crystal  method  remark  result
Ga0.5In0.5As/Ga0.125Al0.875P heterostructure, (001) orientation, at the in-plane lattice constant of InAs0.5625P0.4375  ML-HSE06 + SOC  this method failed a lab check  valence band offset (In0.5Ga0.5As relative to Al0.875Ga0.125P) 0.47 eV
In0.75Al0.0625Ga0.1875P/Al0.0625In0.9375As heterostructure, (110) orientation, at the in-plane lattice constant of InP  ML-HSE06 + SOC  this method failed a lab check  valence band offset (In0.75Al0.0625Ga0.1875P relative to In0.9375Al0.0625As) -0.55 eV